Surrogate-model predictions

estimated r2SCAN+rVV10 predicts that Pm-3m ScPd3(100) on I-4 Zr3Te(100) has a work of separation of 3.26 J/m². estimated r2SCAN+rVV10 predicts that Hf(0001)/B-ended aluminium diboride-structured TaB2(0001) (remark: this method has passed no lab check, and failed one on pairs that react) has a work of separation of 6.7 J/m². estimated r2SCAN+rVV10 predicts that antifluorite Ir2P(100) covered by cubic LaPt2(111) has a work of separation of 4.33 J/m². estimated r2SCAN+rVV10 predicts that cubic ScPt3(110) covered by face-centered cubic Pt(111) has a work of separation of 3.98 J/m². estimated r2SCAN+rVV10 gives Cu(001)/ζ-Fe2N-structured V2C(110) (remark: this method has passed no lab check, and failed one on pairs that react) a work of separation of 3.52 J/m². estimated r2SCAN+rVV10 predicts that fcc Cu(110) covered by MgCu2-type ZrW2(110) has a work of separation of 4.3 J/m². estimated r2SCAN+rVV10 predicts that P63/mmc Ho(10-10) on Pm-3m Cu3Au(100) has a work of separation of 3.21 J/m². estimated r2SCAN+rVV10 predicts that R-3m PdCoO2(01-15) on R-3m LaCuO2(01-12) (remark: this method failed a lab check: work of separation) has a work of separation of 1.25 J/m². estimated r2SCAN+rVV10 gives P63/mcm Nb5N6(0001) on P63/mmc Os(10-11) a work of separation of 3.06 J/m². estimated r2SCAN+rVV10 gives I4/mcm Mo2B(001) on Fm-3m ThO2(110) (remark: this method failed a lab check: work of separation) a work of separation of 1.22 J/m². estimated r2SCAN+rVV10 predicts that Pm-3m ZrRu(110) on Fm-3m LaS(100) has a work of separation of 1.78 J/m². estimated r2SCAN+rVV10 predicts that Os(0001) on CeO2(110) (fluorite structure) (remark: this method failed a lab check: a work of adhesion's change between two substrates) has a work of separation of 1.72 J/m². estimated r2SCAN+rVV10 gives P-6m2 MoP(10-11) on Cmcm ScSi(111) a work of separation of 3.24 J/m². estimated r2SCAN+rVV10 predicts that trigonal Mg4Ta2O9(0001) covered by orthorhombic HfSi2(010) (remark: this method failed a lab check: work of separation) has a work of separation of 1.04 J/m². estimated r2SCAN+rVV10 gives Fd-3m LaRh2(100) on I4/mmm Ba2HfS4(001) (remark: this method failed a lab check: work of separation) a work of separation of 1.29 J/m². estimated r2SCAN+rVV10 gives I4/mcm Ta2Ni(110) on R-3m Sr3V2O8(0001) (remark: this method failed a lab check: work of separation) a work of separation of 1.62 J/m².